Output of a DFT surrogate for possibly hypothetical materials (not simulated directly):

When Rb15Zr3Ta3Mn4O15F20 (P4/nmm) is calculated with ML-PBEsol+U (remark: without LO-TO splitting), the ω_max(Γ) is 805 1/cm.